Estimated by a model fitted to DFT

[ML-estimated HSE06] monoclinic HfO2 in P21/c, La-on-Hf substitution paired with N at an interstitial site at nearest-neighbour distance (remark: shallow levels aren't counted): +1/0 charge-state transition energy above the VBM = 2.13 eV
[ML-estimated HSE06] alpha-quartz SiO2 in P3221, 1NN complex of a single Mg atom replacing Si with Na at an interstitial site (remark: shallow levels aren't counted): transition level above valence band (+2/+1) = 0.28 eV
[ML-estimated HSE06] 4H-SiC, Cl_i defect with the As_Si substitutional defect as its nearest neighbour (remark: shallow levels aren't counted): E(+2/0) − E_VBM = 1.89 eV
[ML-estimated HSE06] alpha-Al2O3, Ca at a site normally held by Al in the first coordination shell of Sn substituting for Al (remark: shallow levels aren't counted): position of the +1/0 level above the VBM = 0.66 eV